Estimates for ideal, clean interfaces

compound; method; remark; work of separation [J m⁻²]
film of NdOCl(001) [P4/nmm] on RuSi(100) [P213]; ML-r²SCAN+rVV10; -; 0.6
film of CrB4(001) [Pnnm] on Lu(0001) [P63/mmc]; ML-r²SCAN+rVV10; -; 4.1
Pm-3m VRh3(100) on I4/mmm K2UO4(001); ML-r²SCAN+rVV10; this method failed a lab check: work of separation; 0.85
film of Au(110) [Fm-3m] on V6Si5(010) [Ibam]; ML-r²SCAN+rVV10; -; 3.47